# Properties predicted by machine learning for possibly hypothetical materials (not calculations)

- Co3NiPd2Rh [I4/mmm]: ML-r²SCAN transverse sound velocity 2.84 km/s
- Y2LaTe [Cmcm, #63]: ML-r²SCAN lowest plasma frequency ωp 1.41 eV
- spinel MgIn2S4(100) on top of tetragonal Cs2HgO2(001): ML-r2SCAN+rVV10 with HSE06 band edges conduction band discontinuity ΔEc (positive if higher in MgIn2S4) -2.67 eV
- Y2Ti4SnIn3 [P-4m2, #115]: ML-r²SCAN ρλ product along the least favorable axis 79 ×10⁻¹⁶ Ω m²
- CuIrS2 [R-3m, #166]: ML-r²SCAN universal elastic anisotropy index 3.9
- rhombohedral NaRhO2(0001) grown on orthorhombic WO3(100): ML-r2SCAN+rVV10 shortest nearest-neighbour distance across the interface 2.26 Å
- MnPtCuZn [F-43m, #216]: ML-r²SCAN CIE 1976 lightness 79.0
- Nb3PtIn3Sn2 [P-62m, #189]: ML-r²SCAN energy of formation including the spin-orbit interaction -0.13 eV atom⁻¹
- Co2Rh6Pd [C2/m]: ML-r²SCAN spin polarisation P(EF) -6 %
- Ca3MoN4 [Pmn21, #31], at 300 K: ML-r²SCAN 100 × τ_4ph⁻¹/τ_total⁻¹ for heat-carrying modes 3.51
- Cu2MgSnTeSe3 [P3m1, #156], at 300 K: ML-r2SCAN+rVV10 phonon thermal conductivity for a grain size of 100 nm 2.59 W m-1 K-1
- SrZn5Pd2 [Immm, #71]: ML-r²SCAN imaginary part of the dielectric constant due to interband transitions at 0.75 eV 59